Rough figures, taken from calculations and perturbed at random

According to approximate r2SCAN, interstitial Al diffusion in Y2O3 (Ia-3) (bixbyite, charge +3) has a diffusion barrier (in all three dimensions) of 1.91 eV.
At the approximate HSE06 level, a complex of Y substituting for Al and a single Ca atom replacing Al at nearest-neighbour separation in α-Al2O3 shows a defect-pair binding energy for Ca_Al(+1) + Y_Al(+1) → Ca_Al–Y_Al(+2) of 0.08 eV.
According to approximate HSE06, the first-neighbour pair formed by the Ti_Mg substitutional defect and F occupying one O site in rock-salt MgO has a binding energy (attraction positive) for F_O(+1) + Ti_Mg(0) + e⁻ → F_O–Ti_Mg(0) of 0.08 eV.
According to approximate HSE06, C on O's site next to Fe on Ga's site in beta-Ga2O3 has a pair binding energy at total charge +1 of 0.67 eV.